Calculated results with some random noise added

Calculations on oxygen migration by the interstitial mechanism in AlN (P63mc) (wurtzite, charge 0) with approximate r2SCAN yield a migration barrier (in all three dimensions) of 1.52 eV.

Calculations on Ga substituting for Al paired with a Ge atom occupying an Al site in alpha-Al2O3 with approximate HSE06 (remark: some electrons of Ga_Al–Ge_Al(-3) may be the host's own) yield a -1/-3 charge-state transition energy above the VBM of 7.79 eV.

With approximate HSE06, we obtain for a nearest-neighbor pair of Te substituting for P and Te on the P site in zinc-blende GaP (remark: the host may rearrange around Te_P–Te_P(0)) a transition level above valence band (+2/0) of 2.15 eV.

With approximate HSE06, we obtain for the nearest-neighbour pair of O occupying one N site and an empty Si lattice site in orthorhombic Si2N2O (remark: O_N–v_Si can rearrange into a lower defect) a transition level above valence band (0/-1) of 1.91 eV.

Calculations on the 0 state of He interstitial in rhombohedral LiTaO3 with approximate HSE06 yield a migration enthalpy (in all three dimensions) of 1.63 eV.

Calculations on the C_Si-F_i pair in α-quartz SiO2 with approximate HSE06 (remark: C_Si–F_i(0) can rearrange into a lower defect; C_Si–F_i can rearrange into a lower defect) yield a location of ε(0/-2) above the valence band edge of 6.02 eV.

With approximate HSE06, we obtain for the H interstitial immediately neighbouring the Au_Si substitutional defect in diamond cubic Si a binding energy evaluated at the valence band's top of 0.32 eV.

With approximate HSE06, we obtain for a vacancy of O next to a vacancy of Zr in Hf0.5Zr0.5O2 in hafnia's polar orthorhombic form, with Hf and Zr in alternate (001) planes (remark: the host may rearrange around v_O–v_Zr(0)) a 0/-2 thermodynamic level (from VBM) of 1.58 eV.

Calculations on the nearest-neighbour configuration of the Ca_Ga substitutional defect and In on the Ga sublattice in β-Ga2O3 with approximate HSE06 yield a fixed-charge binding energy for Ca_Ga(0) + In_Ga(0) → Ca_Ga–In_Ga(0) of 0.09 eV.

Calculations on a La_Ca substitution next to a Na_Ca substitution in fluorite CaF2 with approximate HSE06 yield a fixed-charge binding energy for La_Ca(0) + Na_Ca(-1) → La_Ca–Na_Ca(-1) of 0.21 eV.

Calculations on interstitially diffusing Fe with charge +2 in SiC (F-43m) (3C) with approximate r2SCAN (remark: At the highest saddle the closed shell isn't the lowest electronic state; If the spin changes on the way, to 4 unpaired electrons, the barrier in r2SCAN could be as low as 2.76 eV; If the spin changes on the way, to 4 unpaired electrons, the barrier in HSE06 could be as low as 2.55 eV; If the spin changes on the way, to 2 unpaired electrons, the barrier in r2SCAN in the smaller cell could be as low as 2.86 eV) yield a rate-limiting migration barrier (in all three dimensions) of 3.18 eV.

With approximate HSE06, we obtain for a missing B atom beside a Mg_B substitution in BN (F-43m) (remark: Mg_B–v_B can rearrange into a lower defect) a reaction energy gain for Mg_B(-1) + v_B(0) → Mg_B–v_B(-1) of 0.21 eV.